# Learned estimates of DFT results

ML-r2SCAN with HSE06 band edges run on SiGe(001)–Ni3B interface (remark: this method failed a lab check) finished: n-SBH = 0.69 eV
ML-r2SCAN with HSE06 band edges run on GaP(110)–Ta3Sn interface (remark: this method failed a lab check) finished: n-SBH = 1.16 eV
ML-r2SCAN with HSE06 band edges run on Be on SiGe(001) (remark: this method failed a lab check) finished: n-SBH = 0.66 eV
ML-r2SCAN with HSE06 band edges run on 3C-SiC(001)–Zr2Rh interface (remark: this method failed a lab check) finished: n-SBH = 0.42 eV